Estimates for ideal, clean interfaces

compound; theory; remark; work of separation [J m-2]
face-centered cubic Rh(100) on an orthorhombic Ba2PdF6(100) substrate; ML-estimated r2SCAN+rVV10; this method failed a lab check: work of separation; 0.95
Pm-3m TmAu(100) on Pm-3m YbHg(111); ML-estimated r2SCAN+rVV10; -; 2.29
rhombohedral NiS(02-21) on an orthorhombic PdGe(111) substrate; ML-estimated r2SCAN+rVV10; -; 1.63
monoclinic Cu6Sn5(001) on a cubic HfRu(100) substrate; ML-estimated r2SCAN+rVV10; -; 3.84
cubic YB6(110) on an orthorhombic Ba2In2O5(100) substrate; ML-estimated r2SCAN+rVV10; this method failed a lab check: work of separation; 2.3
Pnma NiGe(001) on I-4 Zr3Te(110); ML-estimated r2SCAN+rVV10; -; 4.31
Fd-3m Ge(100) on R-3m TlSbTe2(10-14); ML-estimated r2SCAN+rVV10; -; 0.92
B1 NdSb(100) on a tetragonal TaAs(001) substrate; ML-estimated r2SCAN+rVV10; -; 2.11
orthorhombic Cu3Ge(100) on a trigonal SiTe2(0001) substrate; ML-estimated r2SCAN+rVV10; -; 0.86
chalcopyrite CaGeN2(001) on a kesterite-type Cu2ZnSnS4(100) substrate; ML-estimated r2SCAN+rVV10; -; 1.57
tetragonal MoO2(101) on a rhombohedral KDyS2(10-14) substrate; ML-estimated r2SCAN+rVV10; this method failed a lab check: work of separation; 0.99
P63/mmc MoTe2(0001) on Fm-3m Rb2Se(111); ML-estimated r2SCAN+rVV10; -; 0.23
fcc Cu(100) on a cubic NbRuSb(100) substrate; ML-estimated r2SCAN+rVV10; this method failed a lab check: work of separation; 2.5
Mo(110) in contact with Ta-terminated Ta2N(10−11); ML-estimated r2SCAN+rVV10; this method has passed no lab check, and failed one on pairs that react; 4.8
Cmce CoGe2(110) on Cmc21 BaMgF4(010); ML-estimated r2SCAN+rVV10; this method failed a lab check: work of separation; 0.51
B2 SmRh(110) on a hexagonal PdTe(10-10) substrate; ML-estimated r2SCAN+rVV10; -; 2.01
cubic HoTl(100) on a WC-type ZrTe(11-20) substrate; ML-estimated r2SCAN+rVV10; -; 2.09
orthorhombic SrSn(111) on a cubic Si(110) substrate; ML-estimated r2SCAN+rVV10; this method failed a lab check: work of separation; 1.6
P6/mmm YCo5(0001) on R-3m SnSb2Te4(0001); ML-estimated r2SCAN+rVV10; this method failed a lab check: work of separation; 1.58
rhombohedral NaHoS2(0001) on a tetragonal CsN3(100) substrate; ML-estimated r2SCAN+rVV10; -; 0.47
orthorhombic Ru2Si(001) on an orthorhombic BaPd(111) substrate; ML-estimated r2SCAN+rVV10; -; 2.23
cubic LiCl(100) on a monoclinic MgGeO3(110) substrate; ML-estimated r2SCAN+rVV10; -; 0.49
Au(001) on Nb2O5(110) (B-type pentoxide structure); ML-estimated r2SCAN+rVV10; this method failed a lab check: a work of adhesion's change between two substrates; 0.69
Li(110) on IrO2(110) (rutile structure); ML-estimated r2SCAN+rVV10; this method has passed no lab check, and failed one on pairs that react; 3.49
P-AuBr(001) on an orthorhombic perovskite BaTiO3(100) substrate; ML-estimated r2SCAN+rVV10; -; 0.47
rock-salt NbN(100) on a cubic NbO(110) substrate; ML-estimated r2SCAN+rVV10; -; 1.79
Fm-3m NdSb(100) on R-3m Bi2Te3(0001); ML-estimated r2SCAN+rVV10; this method failed a lab check: work of separation; 0.41
B32 LiGa(111) on a MgCu2-type ZrW2(110) substrate; ML-estimated r2SCAN+rVV10; -; 2.84
TiAl3-type NbGa3(112) on a monoclinic ZrSe3(001) substrate; ML-estimated r2SCAN+rVV10; this method failed a lab check: work of separation; 0.84
tetragonal MgF2(101) on a tetragonal InPS4(100) substrate; ML-estimated r2SCAN+rVV10; -; 0.22
tetragonal TaO2(100) on a monoclinic Ta2O5(100) substrate; ML-estimated r2SCAN+rVV10; this method failed a lab check: work of separation; 2.51
Os(0001) in contact with LaInO3(001); ML-estimated r2SCAN+rVV10; this method failed a lab check: a work of adhesion's change between two substrates; 2.1